Estimates, from a fitted model

Columns: ML-estimated elastic constant C11 [GPa]; ML-estimated point of fusion [K]; ML-estimated incompressibility [GPa]; ML-estimated Young's modulus [GPa]
Rb2CeAgBr6, 36, 890, 19.2, 20.5
TbAl6Fe6 (I4/mmm, no. 139), 240, 1617, 132, 201
CaHCl3, 35, 568, 20.4, 24.4
CrGe2, 210, 1200, 118, 206
SrAsPd2, 130, 1384, 80, 82
Sb0.05Gd0.95AlO3, 340, 2262, 202, 297
Co2CF2, 160, 1019, 85, 98
Nb1.05Cr1.95, 320, 2075, 230, 211
FeIrMg, 230, 1536, 150, 160
Hf0.6Rh1.4, 300, 2078, 211, 236
Ba2Mn3Fe3Si4, 140, 1408, 75, 120
TaRuPb, 220, 1516, 149, 130
Be2SnO4, 320, 1988, 194, 264
PbMg0.57Nb0.43O3, 170, 1549, 111, 149
AlGa1.6As0.4, 100, 613, 64, 78
Al0.69Sc0.31N, 300, 2282, 165, 245